Estimated by a model fitted to DFT

ML-predicted r2SCAN+rVV10 run on Pt(111) [Fm-3m] with a ZrSi(010) [Cmcm] overlayer finished: work of separation = 4.62 J/m²
ML-predicted r2SCAN+rVV10 run on NiSb2(101) [Pnnm] with a TiW(110) [Fd-3m] [bcc (110)] overlayer finished: work of separation = 2.8 J/m²
ML-predicted r2SCAN+rVV10 run on CuGaSe2(110) [I-42d] with an IrO2(100) [P42/mnm] overlayer (remark: this method failed a lab check: work of separation) finished: work of separation = 1.36 J/m²
ML-predicted r2SCAN+rVV10 run on HfB2(0001) [P6/mmm] with a Nb3Si2(110) [P4/mbm] overlayer finished: work of separation = 4.7 J/m²
ML-predicted r2SCAN+rVV10 run on Co2FeGa(100) [Fm-3m] with a TiSb2(110) [I4/mcm] overlayer finished: work of separation = 2.78 J/m²
ML-predicted r2SCAN+rVV10 run on Nd2O2Se(0001) [P-3m1] with a Sc2O2S(0001) [P63/mmc] overlayer finished: work of separation = 0.97 J/m²
ML-predicted r2SCAN+rVV10 run on CaO2(001) [I4/mmm] with a FePt(101) [P4/mmm] overlayer (remark: this method failed a lab check: work of separation) finished: work of separation = 3.72 J/m²
ML-predicted r2SCAN+rVV10 run on ScAlO3(110) [Pnma] with a Cr(110) [Im-3m] overlayer (remark: this method failed a lab check: work of separation) finished: work of separation = 2 J/m²